Surrogate-model predictions

rhombohedral Pd20Te7(01-12)/orthorhombic ScGe(010) interface
functional: ML-estimated r²SCAN+rVV10
interfacial work of separation: 2.52 J m⁻²

bct In(101)/trigonal ZrS2(0001) interface
functional: ML-estimated r²SCAN+rVV10
remark: this method failed a lab check: work of separation
interfacial work of separation: 0.54 J m⁻²

cubic ScSb(100)/hexagonal Ru(10-11) interface
functional: ML-estimated r²SCAN+rVV10
interfacial work of separation: 2.99 J m⁻²

rhombohedral SrZrN2(10-14)/cubic CdS(110) interface
functional: ML-estimated r²SCAN+rVV10
interfacial work of separation: 0.81 J m⁻²

P-6m2 WC(11-20) on P21/c LaTaO4(001)
functional: ML-estimated r²SCAN+rVV10
remark: this method failed a lab check: work of separation
interfacial work of separation: 1.7 J m⁻²

cubic YH2(110)/monoclinic Ni3Sn4(001) interface
functional: ML-estimated r²SCAN+rVV10
interfacial work of separation: 1.78 J m⁻²

cubic CoAl(110)/tetragonal KrF2(101) interface
functional: ML-estimated r²SCAN+rVV10
remark: this method failed a lab check: work of separation
interfacial work of separation: 5.23 J m⁻²

Pm-3m SrTl(110) on P-6m2 InSe(0001)
functional: ML-estimated r²SCAN+rVV10
remark: this method failed a lab check: work of separation
interfacial work of separation: 0.66 J m⁻²